Estimates, from a fitted model

Table. ML-estimated energy gap [eV].
Zn0.91Cd0.09S is 3.41
La1.77Bi0.23S3 is 2.05
arsenic trifluoride is 6.23
YbGaO3 is 3.95
Co0.1Mn2.9Nb2O8 is 2.53
Y0.08Yb0.92AgO2 (R-3m) is 3.56
Zn4In2Fe3S11 is 1.84
Ba3Gd3HoO9 is 5.06
BaSb0.2O0.8 is 1.84
Sc4N60 is 5.81
V1.8ZnP0.2O6 is 2.27
Ba2Cd2Cu2Se5 is 1.76
Ba2MgGe2WO10 is 3.82
Cu3Se2Au is 0.93
Mn0.01Zn0.99Se is 2.74
Sr2MnReO6 is 0.71
Cs2MgI4 is 4.77
Sr0.55Pb0.45Se is 1.44
TeTlSe2 is 0.79
Tl3CuSnSe4 is 0.81
CeBiS2Br2 (P2_1/c) is 1.69
Fe1.96Cu0.04O3 is 2.20
Zn1.99Ca0.01NBr is 3.24
CuBSeO is 2.85